Estimated by a model fitted to DFT

formula & space group & system & functional & remark & depth of the 0/-1 level below the CBM [eV] \\
\hline
theta-Al2O3 & C2/m & Ge at a site normally held by Al adjacent to an interstitial Cr atom & ML-predicted HSE06 & shallow levels aren't counted & 1.07 \\